Approximate values: calculated results with some random noise added.

System: a Ca–Ca defect pair (Ca_Al–Ca_Al) in corundum (alumina); functional: approximate HSE06 hybrid DFT; transition level below conduction band (0/-1): 6.59 eV.
The approximate r2SCAN+rVV10 with HSE06 band edges prediction for the conduction offset (film less substrate) of AlInP2(100) [zincblende (110)] grown on Ba3Nb2O8(01-15) is -0.89 eV.
The shift of the electron barrier for the Ge-site P impurity in the amorphous overlayer of Ti0.50(Si,Ge)0.50/Si0.5Ge0.5 contact sample #13 (site #3, neighbors Ti ×5, Ge ×1, Si ×1), according to approximate HSE06 + spin-orbit coupling, is -0.11 eV.
Applied to an Al–vacancy defect pair (Al_Sc–V_O) in cubic scandium oxide, approximate r2SCAN meta-GGA gives the lowest energy found relative to the nearest pair (charge +2, 3.68 Å apart) as 0.73 eV.
Question: For the Σ9(114) Cu GB co-doped with S at interstitial position 1 and C replacing the Cu atom with the large local volume, what is the segregation energy per defect in approximate r2SCAN meta-GGA? Answer: about -0.19 eV.
For P21/m ZrS3(001) on Fd-3m C(110), the approximate r2SCAN+rVV10 with HSE06 band edges conduction offset (film less substrate) is about -2.63 eV.
